Estimates from a network trained on simulations for materials that may not exist:

GaAsSb (Sb content 18.75%)/In0.5625Al0.25Ga0.1875As0.8125P0.1875 heterojunction on a (001) GaAs substrate by ML-HSE06 + SOC (remark: this method failed a lab check) → conduction band offset Ec(second layer) − Ec(first layer) -0.08 eV
In0.125Ga0.875As0.25Sb0.75/AlSb heterojunction on a (001) GaSb substrate by ML-HSE06 + SOC (remark: this method failed a lab check) → conduction band offset Ec(second layer) − Ec(first layer) 0.78 eV
ZnCdS (Zn content 93.75%)/Si0.6875Ge0.28125Sn0.03125 heterojunction on a (001) GaAs0.3125P0.6875 substrate by ML-HSE06 + SOC (remark: this method failed a lab check) → conduction band offset Ec(second layer) − Ec(first layer) -0.30 eV
HgMgSe (Hg content 37.5%)/In0.6875Al0.3125As0.6875Sb0.3125 heterojunction on a (001) In0.375Ga0.625As substrate by ML-HSE06 + SOC (remark: this method failed a lab check) → conduction band offset Ec(second layer) − Ec(first layer) 0.31 eV
InAlAs (In content 68.75%)/InGaSb (In content 31.25%) heterojunction on a (001) GaSb substrate by ML-HSE06 + SOC (remark: this method failed a lab check) → conduction band offset Ec(second layer) − Ec(first layer) 0.41 eV
GaN/In0.25Al0.5625Ga0.1875N heterojunction on a (0001) AlN substrate by ML-HSE06 + SOC (remark: this method failed a lab check) → conduction band offset Ec(second layer) − Ec(first layer) -0.20 eV
GaAsP (P content 43.75%)/Al0.1875Ga0.8125As0.75P0.25 heterojunction on a (110) GaAs substrate by ML-HSE06 + SOC (remark: this method failed a lab check) → conduction band offset Ec(second layer) − Ec(first layer) 0.06 eV
CdSe/CdMgTe (Cd content 81.25%) heterojunction on a (001) Zn0.125Cd0.875Te substrate by ML-HSE06 + SOC (remark: this method failed a lab check) → conduction band offset Ec(second layer) − Ec(first layer) 0.82 eV
SiGe (Ge content 34.375%)/Ge heterojunction on a (001) Si substrate by ML-HSE06 + SOC (remark: this method failed a lab check) → conduction band offset Ec(second layer) − Ec(first layer) 0.28 eV
AlGaP (Al content 18.75%)/In0.1875Al0.8125As0.125P0.875 heterojunction on a (001) In0.25Al0.75P substrate by ML-HSE06 + SOC (remark: this method failed a lab check) → conduction band offset Ec(second layer) − Ec(first layer) -0.15 eV
In0.1875Al0.6875Ga0.125As0.75Sb0.25/InAlAs (In content 68.75%) heterojunction on a (001) InP substrate by ML-HSE06 + SOC (remark: this method failed a lab check) → conduction band offset Ec(second layer) − Ec(first layer) -0.62 eV
HgZnS (Hg content 31.25%)/AlGaAs (Al content 12.5%) heterojunction on a (001) InP substrate by ML-HSE06 + SOC (remark: this method failed a lab check) → conduction band offset Ec(second layer) − Ec(first layer) 0.24 eV
In0.75Ga0.25As0.8125P0.1875/AlP heterojunction on a (110) InP substrate by ML-HSE06 + SOC (remark: this method failed a lab check) → conduction band offset Ec(second layer) − Ec(first layer) 0.31 eV
In0.5625Al0.1875Ga0.25As/In0.5625Ga0.4375As0.75P0.25 heterojunction on a (001) InP substrate by ML-HSE06 + SOC (remark: this method failed a lab check) → conduction band offset Ec(second layer) − Ec(first layer) -0.06 eV
AlPSb (Sb content 75%)/AlGaSb (Al content 68.75%) heterojunction on a (001) In0.75Al0.25As substrate by ML-HSE06 + SOC (remark: this method failed a lab check) → conduction band offset Ec(second layer) − Ec(first layer) 0.20 eV
SiGe (Ge content 90.625%)/AlAs heterojunction on a (001) Ge substrate by ML-HSE06 + SOC (remark: this method failed a lab check) → conduction band offset Ec(second layer) − Ec(first layer) -0.05 eV
GaSb/In0.25Al0.6875Ga0.0625As heterojunction on a (001) GaSb substrate by ML-HSE06 + SOC (remark: this method failed a lab check) → conduction band offset Ec(second layer) − Ec(first layer) -0.11 eV
ZnCdSe (Zn content 18.75%)/GaPSb (Sb content 87.5%) heterojunction on a (001) ZnTe substrate by ML-HSE06 + SOC (remark: this method failed a lab check) → conduction band offset Ec(second layer) − Ec(first layer) 0.51 eV
InAs/InGaSb (In content 12.5%) heterojunction on a (110) InAs substrate by ML-HSE06 + SOC (remark: this method failed a lab check) → conduction band offset Ec(second layer) − Ec(first layer) 0.89 eV
InAs/InAlAs (In content 37.5%) heterojunction on a (001) In0.25Al0.75As substrate by ML-HSE06 + SOC (remark: this method failed a lab check) → conduction band offset Ec(second layer) − Ec(first layer) 0.91 eV
InGaAs (In content 31.25%)/InGaP (In content 37.5%) heterojunction on a (001) GaP0.5625Sb0.4375 substrate by ML-HSE06 + SOC (remark: this method failed a lab check) → conduction band offset Ec(second layer) − Ec(first layer) 0.51 eV
Si/GaAsSb (Sb content 50%) heterojunction on a (001) Si substrate by ML-HSE06 + SOC (remark: this method failed a lab check) → conduction band offset Ec(second layer) − Ec(first layer) 0.39 eV
InSb/In0.8125Al0.1875Sb on In0.8125Al0.1875Sb(001) by ML-HSE06 + SOC (remark: this method failed a lab check) → conduction band offset Ec(second layer) − Ec(first layer) 0.20 eV
GaAs0.375Sb0.625/In0.3125Al0.1875Ga0.5P on GaAs(001) by ML-HSE06 + SOC (remark: this method failed a lab check) → conduction band offset Ec(second layer) − Ec(first layer) 0.05 eV